formula, method, remark, φ_Bn [eV]
tetragonal Hf3Ge(110) on top of 4H SiC(11-20), ML-r²SCAN+rVV10 with HSE06 band edges, this method failed a lab check, 1.5